Estimated by a model fitted to DFT

| formula | method | remark | work of separation [J m⁻²] |
|---|---|---|---|
| cubic BaZrO3(100)/orthorhombic Pb2OClF(010) | estimated r²SCAN+rVV10 | - | 0.48 |
| Ba(110)/TiB(210) | estimated r²SCAN+rVV10 | this method has passed no lab check, and failed one on pairs that react | 1.76 |
| cubic Ac(111)/hexagonal NbSi2(10-11) | estimated r²SCAN+rVV10 | - | 2.6 |
| hexagonal HfB2(11-20)/orthorhombic Sr2Sn(100) | estimated r²SCAN+rVV10 | this method failed a lab check: work of separation | 2.02 |